Approximate values: calculated results with some random noise added.

Applied to Y in the W matrix (T = 800 K), approximate r2SCAN gives the minimum segregation energy as about -2.3 eV.
We report the approximate r2SCAN+rVV10 with HSE06 band edges electron barrier from BiITe into GeI2 for GeI2 on BiITe as about 1.37 eV.
The electron barrier from ZnAs into BaHI for P4/nmm BaHI(001) on Pbca ZnAs(100), according to approximate r2SCAN+rVV10 with HSE06 band edges, is about 1.2 eV.
Turning to F on O's site next to N on O's site in HfSiO4 (I41/amd), the approximate HSE06 (+2/+1) thermodynamic transition level above the valence band edge amounts to about 1.35 eV.
The solute partitioning energy from germanium into Si0.5Ge0.5 obtained with approximate r2SCAN for O as an interstitial at the interface of Si0.5Ge0.5 on Ge(001) (1.55×10¹⁴ per cm²) (remark: the alloy is an ordered stand-in) is about -1.76 eV.
Question: For a Lu–S defect pair (Lu_Hf–S_O) in monoclinic HfO2 (P2_1/c) (remark: a level of Lu_Hf–S_O may be missing), what is the binding energy of the complex (neutral defects, > 0 is attractive) in approximate HSE06? Answer: about 1.73 eV.
Note that the approximate r2SCAN work of adhesion Wad for rigid separation for Ti3Ta on amorphous SiO2 (remark: a learned potential made the glass) is about 2.7 J/m^2.
With the approximate r2SCAN functional, the metastable (+6/+5) thermodynamic transition level above the valence band edge for a C–F defect pair (C_O–F_O) in monoclinic HfO2 (P2_1/c) (remark: C_O–F_O(+5) may not be converged) works out to 0.50 eV.
Result for MoP on AlN(0001) (remark: this method failed its lab check), approximate r2SCAN with HSE06 band edges level, electron barrier height: about 1.8 eV.
With approximate HSE06, the E(impurity at interface) − E(impurity in bulk Si) for Tl in place of Si at the interface of GaP on Si(001) (1.69×10¹⁴ per cm²) is about -0.68 eV.
For the Si0.5Ge0.5/Si(110) heterojunction with Te on an interfacial Ge or Si site (1.19×10¹⁴ cm⁻²) (remark: the alloy is an ordered stand-in), the approximate HSE06 dopant energy at the interface relative to that in bulk Si0.5Ge0.5 is about 0.05 eV.
The approximate r2SCAN prediction for the minimum segregation energy of Bi in the Al matrix (T = 700 K) is -1.55 eV.
The approximate r2SCAN prediction for the substitutional impurity energy on the indium site in the bulk region of In0.5Ga0.5As, referenced to the principal interface site of B_Al, B_Ga or B_In at the In0.5Al0.5As/In0.5Ga0.5As(001) interface (1.44×10¹⁴ cm⁻²) is about 0.0 eV.
The metastable (+4/+3) thermodynamic transition level below the conduction band edge for a Si–C defect pair (Si_C–C_i) in 4H-SiC (remark: Si_C–C_i(+4) has rearranged away from the named sites; Si_C–C_i(+4) may not be converged), according to approximate HSE06, is 1.3 eV.
[approximate r2SCAN] The minimum segregation energy for Rh in the Ru matrix (T = 900 K) is -0.3 eV.
For crystalline Nb3W on amorphous HfO2 with 7 O/nm² between them (remark: a learned potential made the glass; doubtful), we find the approximate r2SCAN with HSE06 band edges hole barrier height to be about 4.05 eV.
The value we adopt for the approximate HSE06 + spin-orbit coupling impurity segregation energy from the bulk of sample 10 of silicon contacted by amorphous Ti0.50Si0.50 with the Si atom at site 2 of plane 1 (adjacent to 2 Ti and 2 Si) replaced by Sn is about -0.7 eV.
